Estimates from a network trained on simulations for materials that may not exist (not calculations).

We ran ML-DFT-r2SCAN on W2OSb (space group #63) and found that its colour CIELAB (L*) is 75.9.

We ran ML-DFT-r2SCAN on SrY3Zn4 (space group #123) and found that its lowest plasmon is 12.1 eV.

We ran ML-DFT-r2SCAN on ZrTe5Sn3 (space group #193) and found that its cohesive energy with spin-orbit coupling is 3.23 eV/atom.

When GdRe2 (space group P63/mmc) is calculated with ML-DFT-r2SCAN, the volume is 18.8 Å³/atom.

We ran ML-r2SCAN+rVV10 on Ca3MgIn3SnP7 (space group #2) and found that its electron mass (along c) is 0.37 m_e.

We ran ML-DFT-r2SCAN on La3Y4In2AgRh3 (space group #82) and found that its resistivity times mean free path along worst axis is 34.9 ×10⁻¹⁶ Ω m².

We ran ML-DFT-r2SCAN on ZrRuAl (space group #189) and found that its reflectance (650 nm) is 51.4 %.

When FeScF6(11-20) (space group #148) (from the bulk band edges) is calculated with ML-DFT-HSE06, the electron affinity is 6.51 eV.

We ran ML-r2SCAN with HSE06 band edges on Eu on GaN(000-1) (remark: this method failed a lab check) and found that its hole barrier is 2.08 eV.

When Rh6Ru7Bi16 (space group #225) is calculated with ML-DFT-r2SCAN, the rms Fermi velocity is 2.98 ×10⁵ m/s.

We ran ML-DFT-r2SCAN on Li3Y8Mg6Al3S18 (space group #160) and found that its volume is 20.7 Å³/atom.

We ran ML-DFT-r2SCAN on CuMg(TeO3)2 (space group C2/m) and found that its vibrational free energy (100 K) is 61.5 meV/atom.

We ran ML-r2SCAN+rVV10 on Li2YMoCl8 (space group #2) and found that its hole density of states mass is 6.6 m_e.

We ran ML-DFT-r2SCAN on HfB3(PO4)6 (space group #146) and found that its volume is 13.0 Å³/atom.

We ran ML-DFT-HSE06 on SrZnO2 (space group Pna21) and found that its reflectance below the gap is 0.085.

When I-42m Zr3GeO8(001) on Fd-3m Ge(100), fit 2 is calculated with ML-r2SCAN+rVV10, the interface dipole is -0.21 eV.